ML-r2SCAN+rVV10 shifted to the HSE06 gap gives ZnSb2O3Br2 [Pnma, orthorhombic] a Δn(λ → ∞) of 0.093.